Surrogate-model predictions

I4/mmm Ba2ZnN2(001) on P-3m1 MgAl2C2(0001)
functional: ML-r²SCAN+rVV10
ideal work of separation (W$_{sep}$): 1.13 J/m²

YSb(100) [Fm$\bar{3}$m] on top of AlN(10$\bar{1}$0) [P6$_3$mc]
functional: ML-r²SCAN+rVV10
remark: this method failed a lab check: work of separation
ideal work of separation (W$_{sep}$): 1.03 J/m²

Pnma SrH2(100) on Pnma Ca2Si(001)
functional: ML-r²SCAN+rVV10
ideal work of separation (W$_{sep}$): 0.82 J/m²

HfSi$_2$(010) [Cmcm] on top of YB$_4$(001) [P4/mbm]
functional: ML-r²SCAN+rVV10
ideal work of separation (W$_{sep}$): 4.47 J/m²

MnP-type NiSi(210) covered by Rh(111)
functional: ML-r²SCAN+rVV10
remark: this method has passed no lab check, and failed one on pairs that react
separation work: 4.21 J/m²

Ni(100) [Fm$\bar{3}$m] on top of CaZnF$_4$(101) [I4$_1$/a]
functional: ML-r²SCAN+rVV10
remark: this method failed a lab check: work of separation
ideal work of separation (W$_{sep}$): 1.14 J/m²

P63/mmc Cr2AlC(0001) on Pm-3m YPd3(111)
functional: ML-r²SCAN+rVV10
ideal work of separation (W$_{sep}$): 4.28 J/m²

ZrS$_2$(0001) [P$\bar{3}$m1] on top of Rb$_2$CaH$_4$(001) [I4/mmm]
functional: ML-r²SCAN+rVV10
ideal work of separation (W$_{sep}$): 0.21 J/m²

Sc$_2$C(0001) [P$\bar{3}$m1] on top of V$_2$AlC(10$\bar{1}$0) [P6$_3$/mmc]
functional: ML-r²SCAN+rVV10
ideal work of separation (W$_{sep}$): 2.22 J/m²

TaN(10$\bar{1}$0) [P$\bar{6}$m2] on top of HoRh(110) [Pm$\bar{3}$m]
functional: ML-r²SCAN+rVV10
ideal work of separation (W$_{sep}$): 2.62 J/m²

Fm-3m Au(100) on Cmcm CaTi2O4(010)
functional: ML-r²SCAN+rVV10
ideal work of separation (W$_{sep}$): 2.08 J/m²

Ge(100) [Fd$\bar{3}$m] on top of KGa$_3$(112) [I$\bar{4}$m2]
functional: ML-r²SCAN+rVV10
ideal work of separation (W$_{sep}$): 1.64 J/m²